Learned estimates of DFT results (not simulated directly)

Q: What does ML-DFT-r2SCAN give for Zn4Sc2La2BrF in Amm2?
A: The incompressibility is 63 GPa.

Q: What does ML-DFT-r2SCAN give for La2Ge2AsSe in P4/nmm?
A: The incompressibility is 69 GPa.